Machine-learning estimates (not first-principles results).

La7SeS5 (Cmcm) by ML-r²SCAN -> bulk modulus B_0 74 GPa
Ti4CuC2 (Cmcm) by ML-r²SCAN -> bulk modulus B_0 184 GPa
Be5NiTe6 (P42/mmc), Te vacancy by ML-HSE06 (remark: further charges may be stable) -> transition level ε(0/-) measured from the VBM 1.21 eV
CaSCl (001) surface (Immm) by ML-r2SCAN+U -> ionization potential (IP) 6.38 eV
Mn4Si3HgS2 (C2/m) by ML-r²SCAN -> bulk modulus B_0 43.4 GPa
Li5DySn2P4O18 (P21) by ML-r2SCANh (remark: without LO-TO splitting) -> highest phonon wavenumber at q = 0 (without LO–TO splitting) 1176 cm-1
a-(Ti0.86Si0.14)O2 by ML-r2SCAN+rVV10 (remark: a learned potential made the glass) -> E_form -3.24 eV/atom
K5AuP2 (P63/mmc), selenium incorporated on the phosphorus sublattice by ML-r2SCAN+rVV10 with HSE06 band edges (remark: further charges may be stable) -> transition level ε(+/0) measured from the VBM 1.14 eV
CuP10 (P-1), sulfur incorporated on the phosphorus sublattice by ML-r2SCAN+rVV10 with HSE06 band edges (remark: further charges may be stable) -> transition level ε(0/-) measured from the VBM 1.44 eV
Ag2BeSiTeSe3 (P1), (01-1) surface by ML-r²SCAN -> surface energy γ 0.33 J m⁻²
Cu2SiS3 (Cmc21), Cu migration by the vacancy mechanism, charge: 1, path: the easiest by ML-HSE06 on a learned potential's paths -> migration barrier 0.65 eV
RbZn2O2I (P6222) by ML-r²SCAN (remark: without LO-TO splitting) -> highest phonon wavenumber at q = 0 (without LO–TO splitting) 652 cm-1
Pd2Mn3 (P-3m1), Mn and Pd on each other's sites, charge: 0 by ML-r²SCAN -> site-exchange energy for two neighboring atoms 0.53 eV
Na6ZnS4 (P63mc), at 300 K by ML-r2SCAN+rVV10 -> isotopically pure κ_ph 1.56 W/(m K)
CrMnInC (P-3m1) by ML-r²SCAN -> bulk modulus B_0 127 GPa
AuInSe2 (112) surface (I-42m), from the bulk band edges by ML-r²SCAN -> ionization potential (IP) 6.08 eV